Learned estimates of DFT results:

ML-r2SCAN+rVV10 predicts that Si0.68Al0.26B0.06OxNy glass (N/(N+O) = 0.52) (remark: a learned potential made the glass) has a density of 2.8 g/cm³.
ML-r²SCAN predicts that Zn2BiMoO5 (space group P3m1) has a shear modulus of 36 GPa.
ML-r2SCAN with HSE06 band edges predicts that fluorine incorporated on the sulfur sublattice in Cu2SiS3 (space group Cc) (defect formation energy minimized over growth conditions) (remark: further charges may be stable) has a formation energy with Fermi level in mid gap of 1.7 eV.
ML-r2SCAN with HSE06 band edges predicts that a NbCo2Ga contact to diamond (111) (remark: this method failed a lab check) has an electron barrier of 4.1 eV.
ML-r2SCAN+rVV10 with HSE06 band edges predicts that Pc Ag2ZnSiS4(010) on Ima2 Ba2In2O5(100) has a valence offset (film less substrate) of -0.4 eV.
ML-r2SCAN+U gives Sr2CoO2Cl2 (space group I4/mmm) (for T = 300 K) an isotopically pure lattice thermal conductivity of 4 W/(m K).
ML-r2SCAN+rVV10 with HSE06 band edges predicts that magnesium incorporated on the gallium sublattice in gallium antimonide (space group F-43m) (remark: further charges may be stable) has a transition level above valence band (0/-1) of 0.0 eV.
ML-r2SCAN+rVV10 with HSE06 band edges predicts that TiAl(101) on KBr(110) (rock salt structure) has an electron barrier of 1.4 eV.
ML-r²SCAN predicts that CuGa2PN4 (space group Pmn2_1) has a predicted band gap of 1.8 eV.
ML-r²SCAN predicts that a HfNi2Ga contact to AlGaAs2 (001) has an interface energy of 0.7 J/m².
ML-r2SCAN+rVV10 with HSE06 band edges predicts that Pd(001) on KBr(001) (rock salt structure) has an electron barrier of 2.3 eV.
ML-r2SCAN with HSE06's shift predicts that Bi0.6Ta0.4O1.9 glass (remark: a learned potential made the glass; this method failed a lab check) has a predicted Tauc gap of 3.8 eV.